Neural-network predictions for known or invented materials (not first-principles results)

[ML-r2SCAN+rVV10] Ce(111) in contact with Nb2O5(111) (remark: this method failed a lab check): ideal work of separation = 2.6 J m⁻²
[ML-r2SCAN+rVV10] Al(111) in contact with Nb2O5(100) (remark: this method failed a lab check): ideal work of separation = 1.2 J m⁻²